Surrogate-model predictions

MoP$_2$(111)/AgScSe$_2$(10-10)
functional: ML-r²SCAN+rVV10
remark: this method failed a lab check: work of separation
work of separation (WoS): 0.99 J/m²

PtSi(100)/Mg(10-10)
functional: ML-r²SCAN+rVV10
work of separation (WoS): 2.41 J/m²

Pt$_2$B(10-10)/CuInSe$_2$(103)
functional: ML-r²SCAN+rVV10
remark: this method failed a lab check: work of separation
work of separation (WoS): 1.62 J/m²

C2/m Pt3Si(10-1) on Pm-3m Ni3Si(110)
functional: ML-r²SCAN+rVV10
work of separation (WoS): 3.86 J/m²

Pnnm Pd2B(110) on Fm-3m Rh(111)
functional: ML-r²SCAN+rVV10
work of separation (WoS): 3.46 J/m²

ScSb(100)/cubic TaN(100)
functional: ML-r²SCAN+rVV10
work of separation (WoS): 1.34 J/m²

hexagonal BN(0001)/CuRhO$_2$(01-12)
functional: ML-r²SCAN+rVV10
work of separation (WoS): 0.62 J/m²

Mo$_2$B(101)/FeSn(10-10)
functional: ML-r²SCAN+rVV10
work of separation (WoS): 3.27 J/m²

Fd-3m Ti2C(111) on P63/mmc Ti2AlC(0001)
functional: ML-r²SCAN+rVV10
work of separation (WoS): 5.36 J/m²

Fm-3m Au(111) on P63/mmc AuSn(0001)
functional: ML-r²SCAN+rVV10
work of separation (WoS): 1.87 J/m²

SrRuO$_3$(010)/SnF$_4$(001)
functional: ML-r²SCAN+rVV10
remark: this method failed a lab check: work of separation
work of separation (WoS): 1.25 J/m²

V$_3$Si(100)/CaO$_2$(001)
functional: ML-r²SCAN+rVV10
remark: this method failed a lab check: work of separation
work of separation (WoS): 7.96 J/m²

Ni(111)/TiSi(001) interface
functional: ML-r²SCAN+rVV10
remark: this method has passed no lab check, and failed one on pairs that react
interfacial cleavage energy: 3.85 J/m²

Rh(110)/TiSi$_2$(010) (Cmcm)
functional: ML-r²SCAN+rVV10
work of separation (WoS): 5.24 J/m²

ScAlN$_2$(100) [wurtzite (11-20)]/LaBO$_3$(011)
functional: ML-r²SCAN+rVV10
work of separation (WoS): 1.65 J/m²

ZrMo$_2$(100)/Pd(111)
functional: ML-r²SCAN+rVV10
work of separation (WoS): 5.05 J/m²

NiAs(10-10)/Mg(10-11)
functional: ML-r²SCAN+rVV10
work of separation (WoS): 2 J/m²

CsPbCl$_3$(110)/Ca$_3$WO$_6$(010)
functional: ML-r²SCAN+rVV10
work of separation (WoS): 1.12 J/m²

Co$_2$MnGa(100)/Re(10-10)
functional: ML-r²SCAN+rVV10
work of separation (WoS): 5.43 J/m²

Cd(0001)/BeO(11−20) interface
functional: ML-r²SCAN+rVV10
remark: this method failed a lab check: a work of adhesion's change between two substrates
interfacial cleavage energy: 0.35 J/m²

Hf(0001) on Al-ended Nb2AlC(0001) (211 MAX structure)
functional: ML-r²SCAN+rVV10
remark: this method has passed no lab check, and failed one on pairs that react
interfacial cleavage energy: 3.75 J/m²

Cmcm ZrGe2(010) on P-3m1 Ge2Sb2Te5(0001)
functional: ML-r²SCAN+rVV10
remark: this method failed a lab check: work of separation
work of separation (WoS): 1.23 J/m²

I4/m Ta4N5(100) on Fddd TiSi2(010)
functional: ML-r²SCAN+rVV10
work of separation (WoS): 2.63 J/m²

Cmcm LaRh(010) on I-43m Li3NbO4(110)
functional: ML-r²SCAN+rVV10
remark: this method failed a lab check: work of separation
work of separation (WoS): 0.96 J/m²